compound, symmetry, theory, result
VZnF5, P-1, ML-r²SCAN+U, distance to the next conduction band of its spin 0.84 eV
Cs4Re2O9, P4/n, ML-r2SCAN, hole mass (along c) 28.2 m_e
ScPt2Sn, Cmcm, ML-r2SCAN, interband ε2 (1.25 eV) 25.9
BaSnGe3O9, P-6c2, ML-r2SCAN, estimated least direct gap slope with log volume -5.94 eV